Surrogate-model predictions

compound; space group; case; method; result
4H-carborundum; -; chlorine-for-carbon substitution neighboring iron at an interstitial site; surrogate HSE06; association energy for Cl_C[2+] + Fe_i[+] ⇌ (Cl_C-Fe_i)[3+] (positive means attraction) -0.11 eV
α-aluminium oxide; -; indium-for-aluminum substitution neighboring a zinc-for-aluminum substitution; ML-HSE06; association energy for neutral defects (positive means attraction) 0.1 eV
monoclinic HfO2; P21/c; C on O's site next to interstitial Be; ML-predicted HSE06; association energy for C_O[2−] + Be_i[2+] ⇌ (C_O-Be_i)[0] (positive means attraction) 2.5 eV